Estimates, from a fitted model

Columns: ML-estimated θ_D [kelvin]; ML-estimated linear thermal expansion coefficient [10⁻⁶/K]; ML-estimated heat conductivity [W/mK]; ML-estimated energy of formation [eV per atom]; ML-estimated highest zone-center phonon frequency [cm⁻¹]
Hf2Er = 210, 8, 14, -0.10, 140
PbSrGe3 = 200, 17, 12, -0.34, 200
Bi2Mn2Ti = 180, 16, 2.4, -0.14, 240
Os0.98Fe0.02B2 = 550, 5.8, 36, -0.23, 810
Zr1.6Ni2Sn1.4 = 350, 11, 11, -0.65, 250
CeMnGe3 = 270, 15, 5.1, -0.54, 280
Y2CoSi8 = 500, 10, 13, -0.48, 430
Pd4AgLu = 260, 12, 46, -0.54, 240
V0.96Nb0.04S1.043 = 460, 13, 5.6, -1.14, 390
KCo2Sb2 = 210, 24, 12, -0.24, 270
Ca0.9Ba0.1Ni1.97As2 (#139) = 290, 18, 23, -0.68, 250
SrP2H12GeCl1.4Br0.6O11 = 330, 24, 1.1, -1.51, 2900
Pd0.15Ru0.85Se2 = 340, 9, 5.2, -0.51, 290
Pr0.98Sb0.7614Bi0.0486Te1.21 = 210, 15, 8.0, -1.34, 170
SRhGe = 440, 9, 12, -0.60, 410
Al4Ti3 = 560, 12, 26, -0.41, 360